Predictions of a model fitted to DFT for known or invented materials (not simulated directly)

1. Fm-3m TiN(100) on Pm-3m NdCd(111): ML-r2SCAN+rVV10 (remark: this method failed a lab check) work of interfacial separation 1.6 J/m2
2. bilayer LuSBr: ML-r2SCAN+rVV10 (remark: this method failed a lab check) interlayer separation energy 0.22 J/m2
3. AlFe deposited on Al$_2$O$_3$: ML-r2SCAN (remark: a learned potential made the glass; this method failed a lab check) Φ$_m$,eff 3.6 eV
4. (1 1 0)-oriented hafnia surface (P4$_2$/mnm, No. 136): ML-r2SCAN+rVV10 ionization potential (IP) 7.6 eV
5. SiSn$_3$Ge$_2$P$_8$ (P1, No. 1): ML-r2SCAN m$_h$* 0.5 m_e
6. (0 0 1)-oriented Mo$_5$Ir$_{10}$Au$_3$ surface (P4/mmm, No. 123): ML-r2SCAN E$_{ad}$ of H using r²SCAN -0.1 eV
7. Ti$_3$Cr$_3$GePt$_2$O$_{18}$ (P4$_2$nm, No. 102): ML-r2SCAN (remark: without LO-TO splitting) highest optical phonon frequency at Γ 795 cm^-1
8. Al$_4$SiC$_2$ (Fd$\bar{3}$m, No. 227): ML-r2SCAN, quasi-harmonic to first order r2SCAN-calculated average linear thermal expansivity at T = 300 K 7 ×10⁻⁶ K⁻¹
9. a-Zr$_{0.53}$Ti$_{0.47}$O$_x$N$_y$ (N/(N+O) = 0.3): ML-r2SCAN with HSE06's shift (remark: a learned potential made the glass; this method failed a lab check) estimated Tauc band gap 3.2 eV
10. Lu(0001) [P6$_3$/mmc]/La$_2$BiO$_2$(103) [I4/mmm] interface, coincidence cell 2: ML-r2SCAN+rVV10 (remark: this method failed a lab check) work of interfacial separation 2.1 J/m2
11. Ti$_{14}$Sn$_2$O$_3$ (C2/m, No. 12): ML-HSE06 estimated band-gap energy 0.0 eV
12. Pd$_2$As (Cmc2$_1$, No. 36): ML-r2SCAN intrinsic resistivity at 300 K 84 μΩ·cm